Machine-learning estimates for possibly hypothetical materials.

When Cs$_\text{Ba}$ in Ba$_4$PtTi$_2$O$_{10}$ in Cmce, #64 is calculated with ML-r2SCAN with HSE06 band edges (remark: further charges may be stable), the transition level above valence band (0/-1) is 0.80 eV. When Ta on O's site in Ga2O3 in C2/m is calculated with ML-r2SCAN with HSE06 band edges (remark: further charges may be stable), the transition level above valence band (0/-1) is 3.99 eV. When Li$_\text{Sr}$ in SrGeTeO$_6$ in P312, #149 is calculated with ML-hybrid DFT (HSE06) (remark: further charges may be stable), the transition level above valence band (0/-1) is 1.00 eV. We ran ML-hybrid DFT (HSE06) on Br on S's site in As2S3 in P-1 (remark: further charges may be stable) and found that its transition level above valence band (0/-1) is 1.69 eV.